{"formula": "anti-K2NiF4-type Ca4Bi2O", "case": "missing Ca atom, in the growth that favours it most", "xc": "ML-r2SCAN+rVV10 with HSE06 band edges", "remark": "further charges may be stable", "formation energy with Fermi level at valence band top (charge 0) [eV]": 1.68}
{"formula": "Eu3Zr2In3Si2O17", "sg": "P42", "case": "Eu antisite on the In site, in the growth that favours it most", "xc": "ML-r2SCAN with HSE06 band edges", "remark": "further charges may be stable", "formation energy with Fermi level at valence band top (charge 0) [eV]": 0.32}
{"formula": "Ga2SiO5", "sg": "Pnnm", "case": "Ga antisite on the Si site, in the growth that favours it most", "xc": "ML-r2SCAN with HSE06 band edges", "remark": "further charges may be stable", "formation energy with Fermi level at valence band top (charge 0) [eV]": 1.84}
{"formula": "silicon(IV) sulfide", "sg": "P21/c", "case": "F substitutional on S, in the growth that favours it most", "xc": "ML-r2SCAN with HSE06 band edges", "remark": "further charges may be stable", "formation energy with Fermi level at valence band top (charge 0) [eV]": 1.76}